# A fitted model's guesses for real and hypothetical materials (not simulated directly)

With ML-r²SCAN+U, we obtain for Sr3CaAu2F14 (P-1) a hole effective mass of 13.5 m0.

With ML-r²SCAN+rVV10, we obtain for a film of tetragonal KAgO (110) on cubic beryllium sulfide (100) (remark: this method failed a lab check) a work of separation of 1.17 J m-2.